ML estimates for possibly hypothetical materials

| compound | symmetry | theory | remark | result |
|---|---|---|---|---|
| tetragonal CoAc$_{2}$LiO$_{6}$ | No. 139 | ML-r²SCAN+U | - | spin-orbit-corrected formation energy per atom -2.65 eV atom⁻¹ |
| monoclinic Ni$_{3}$Cu$_{4}$CoSc$_{4}$Ca$_{12}$ | No. 8 | ML-r2SCAN | - | B 31 GPa |
| rhombohedral Sn$_{15}$TiS$_{32}$ | No. 166 | ML-r²SCAN shifted to the HSE06 gap | - | double refraction for 589 nm light 0.115 |
| tetragonal In$_{2}$GeI$_{3}$Cl$_{3}$ | No. 137 | ML-r²SCAN + spin-orbit coupling | - | spin-splitting strength α in the conduction band 0.0000 eV Å |
| glassy SiO$_{2}$/Ta$_{2}$O$_{5}$-doped Ga$_{2}$O$_{3}$ (14.8 mol% SiO$_{2}$ and 9.3 mol% Ta$_{2}$O$_{5}$) | - | ML-r²SCAN with HSE06's shift | a learned potential made the glass; this method failed a lab check | refractive index at a wavelength of 633 nm 1.868 |
| monoclinic Sn$_{2}$Ba$_{3}$P$_{4}$ | No. 15 | ML-r²SCAN+rVV10 and r²SCAN | - | hole polaron binding energy 31 meV |
| hexagonal AlCa$_{3}$Na$_{3}$P$_{4}$ | No. 186 | ML-r2SCAN | - | electron Fröhlich parameter α$_{e}$ 1.11 |
| orthorhombic Ga$_{2}$Mg$_{3}$Sr | No. 71 | ML-r2SCAN | - | imaginary part of the interband dielectric function at 1 eV 21.4 |